Crystal	Space group	Theory	DOS(EF) [per eV per atom]
PdAu₅Zn₆	Immm	ML-r²SCAN	0.25
Mg₂Zr₂Pt₃	R3m	ML-r²SCAN	0.15
Y₂Ni₈B	Imma	ML-r²SCAN	0.59
AmSe₂Br₂	P1̄	ML-r2SCAN+rVV10	0.39
BaAl₁₀Sn	Pmmm	ML-r²SCAN	0.41
Sc₂TiTl₂	Immm	ML-r²SCAN	0.50
LaRuAsN	P4/nmm	ML-r²SCAN	0.29
Sc₃Cu₃Al	C2/m	ML-r²SCAN	0.8
CeCu4Be8	I4/mmm	ML-r²SCAN	0.45
Ti2Fe5Pt2Rh3	Fmm2	ML-r²SCAN	0.60
MgRh₃	I4/mmm	ML-r²SCAN	0.8
Y₃Bi₃As₄Se₂	Fmmm	ML-r2SCAN+rVV10	0.19
Cu₆ZnAl	P6̄m2	ML-r²SCAN	0.29
Hf2RhNi3	Pmmn	ML-r²SCAN	0.52
Y2Al4Tc4Ag	P-1	ML-r²SCAN	0.66
Hf₆CuGe₆Pt₃Au₈	C2/m	ML-r²SCAN	0.29